At the ML-r²SCAN+rVV10 level, Fm-3m Ag(111) on P-3m1 CaCd2P2(10-11), fit 3 shows an interfacial dipole shift of 1.05 eV.
According to ML-r²SCAN, Mn₃Cr₂Ag₁₅ (space group I4/m, tetragonal) has a −ε1/ε2 at 633 nm of 1.08.
According to ML-r²SCAN shifted to the HSE06 gap, YGaOS₂ (space group Pbcm, orthorhombic) has a n(589 nm) of 2.44.
At the ML-r²SCAN level, SmHg₆Sn₆ (space group P6/mmm, hexagonal) shows a smallest principal plasma frequency of 4.24 eV.
According to ML-r²SCAN, LaCo₃S₄ (space group Pm3̄n, cubic) has an E_coh per atom of 4.66 eV atom⁻¹.
According to ML-r²SCAN, Ti₂CoO₂PdAl₂ (space group P4̄m2, tetragonal) has a MFA critical temperature Tc of 271 K.
According to ML-r²SCAN+U and HSE06, Lu5V2O12 (space group C2) has a maximum e31,f of a clamped film of 0.60 C m⁻².
At the ML-r²SCAN with HSE06 band edges level, a film of EuSi₂ on Si(111), with interfacial F (remark: this method failed a lab check) shows a hole Schottky barrier of 0.57 eV.
At the ML-r²SCAN level, ZrTaMoRhW (space group P63/mmc) shows an unscreened Drude plasma frequency ħω_p of 4.00 eV.
At the ML-r²SCAN level, Mn4Co4Rh4GeSb3 (space group P4mm) shows a Young's modulus of 201 GPa.
According to ML-r²SCAN+rVV10, VP(101̄0) on a SnO₂(110) substrate, lattice match 2 has an interfacial dipole shift of -1.16 eV.
According to ML-r²SCAN+rVV10, Rb₂TaTe₃ (space group P1̄, triclinic) has a ΔHf (incl. SOC) of -0.87 eV atom⁻¹.